Estimates for ideal, clean interfaces

formula & functional & remark & interfacial work of separation [J/m²] \\
\hline
Cd(10-10) [P6_3/mmc]/Pb(100) [Fm-3m] & ML-r²SCAN+rVV10 & - & 0.87 \\
Pd3S(110) [Cmcm]/Cd(0001) [P6_3/mmc] & ML-r²SCAN+rVV10 & - & 2.24 \\
PtSi(100) [Pnma]/Ti3InN(100) [Pm-3m] & ML-r²SCAN+rVV10 & - & 3.36 \\
Pm-3m LaCd(110) on Fm-3m Na2O(110) & ML-r²SCAN+rVV10 & this method failed a lab check: work of separation & 1.88 \\
BaSnF6(10-10) [R-3]/B6O(01-12) [R-3m] & ML-r²SCAN+rVV10 & - & 1.95 \\
P4/mmm NbIr(110) on F-43m ScNiSb(100) & ML-r²SCAN+rVV10 & this method failed a lab check: work of separation & 3.26 \\
Fm-3m PbS(110) on P63/m Ba4Ta2O9(0001) & ML-r²SCAN+rVV10 & - & 0.74 \\
Al(100) [Fm-3m]/Mo(100) [Im-3m] & ML-r²SCAN+rVV10 & - & 4.69 \\
CuS2(110) [Pa-3]/RuSi(110) [P2_13] & ML-r²SCAN+rVV10 & this method failed a lab check: work of separation & 2 \\
ZnSiN2(010) [Pna2_1]/ZnP2(001) [P4_32_12] & ML-r²SCAN+rVV10 & - & 1.44 \\
Ta6S(100) [C2/c]/HfB12(110) [Fm-3m] & ML-r²SCAN+rVV10 & - & 4.91 \\
Pm-3m AuZn(111) on P4/nmm TaMoN(001) & ML-r²SCAN+rVV10 & - & 1.5 \\
W(111) [Im-3m]/Mo(110) [Im-3m] & ML-r²SCAN+rVV10 & - & 5.12 \\
Co2B(101) [I4/mcm]/Pt(100) [Fm-3m] & ML-r²SCAN+rVV10 & - & 4.71 \\
Ta3B2(100) [P4/mbm]/Bi2O2Se(103) [I4/mmm] & ML-r²SCAN+rVV10 & this method failed a lab check: work of separation & 2.54 \\
ThRh3(110) [Pm-3m]/CuAlO2(01-12) [R-3m] & ML-r²SCAN+rVV10 & this method failed a lab check: work of separation & 1.83 \\
BAs(110) [F-43m]/CuI(110) [F-43m] & ML-r²SCAN+rVV10 & - & 0.32 \\
Im-3m Li(110) on P4/mbm RbAlF4(001) & ML-r²SCAN+rVV10 & this method failed a lab check: work of separation & 0.01 \\
CsPbCl3(110) [Pm-3m]/Al2O3(01-12) [R-3c] & ML-r²SCAN+rVV10 & - & 0.63 \\
NaCl(100) [Fm-3m]/ZnAl2Se4(001) [I-4] & ML-r²SCAN+rVV10 & - & 0.5 \\
P63/mmc Zr(0001) on P2/c ZnWO4(110) & ML-r²SCAN+rVV10 & this method failed a lab check: work of separation & 3.6 \\
P6/mmm SrPd5(10-10) on I41/a SrMoO4(101) & ML-r²SCAN+rVV10 & this method failed a lab check: work of separation & 0.85 \\
ScNi2(111) [Fd-3m]/PtGe2(110) [Pnnm] & ML-r²SCAN+rVV10 & - & 3.21 \\
RbN3(001) [I4/mcm]/BaCeO3(010) [Pnma] & ML-r²SCAN+rVV10 & - & 0.76 \\